Surrogate-model predictions

Formula  Method  Remark  Result
film of AlB2-type YSi2(11-20) on Pa(101)  estimated r2SCAN+rVV10  -  work of interfacial separation 2.69 J/m²
Sr(001)/RhSi(110) (FeSi structure) interface  estimated r2SCAN+rVV10  this method has passed no lab check, and failed one on pairs that react  work of separation (WoS) 2.03 J/m²
Im-3m K(111) on Pnma SrIn2O4(100)  estimated r2SCAN+rVV10  this method failed a lab check: work of separation  work of interfacial separation 1.61 J/m²
Ag(001)/LaInO3(001) (orthorhombic perovskite structure) interface  estimated r2SCAN+rVV10  this method failed a lab check: a work of adhesion's change between two substrates  work of separation (WoS) 1 J/m²
film of AgCuS(001) on HgF2(111)  estimated r2SCAN+rVV10  -  work of interfacial separation 1.34 J/m²
R-3m Ba2PCl(10-14) on Fm-3m NaF(100)  estimated r2SCAN+rVV10  -  work of interfacial separation 0.42 J/m²
film of hexagonal La(0001) on FeAl6(111)  estimated r2SCAN+rVV10  -  work of interfacial separation 2.48 J/m²
film of NiAs(10-10) on VH2(111)  estimated r2SCAN+rVV10  -  work of interfacial separation 1.48 J/m²
film of HfRu(100) on AgCd2GaS4(100)  estimated r2SCAN+rVV10  this method failed a lab check: work of separation  work of interfacial separation 2.66 J/m²
film of tetragonal MoO2(100) on MnTe(0001)  estimated r2SCAN+rVV10  this method failed a lab check: work of separation  work of interfacial separation 0.52 J/m²
film of MgB2(10-11) on TiSi2(111) (Fddd)  estimated r2SCAN+rVV10  -  work of interfacial separation 2.02 J/m²
film of CoSn2(101) on tetragonal YSi2(001)  estimated r2SCAN+rVV10  -  work of interfacial separation 1.68 J/m²